Estimated by a model fitted to DFT

With ML-predicted HSE06, we obtain for W substituting for Hf next to substitutional W on the Hf site in polar orthorhombic HfO2 a binding energy for W_Hf(-3) + W_Hf(-3) → W_Hf–W_Hf(-6) of -0.42 eV.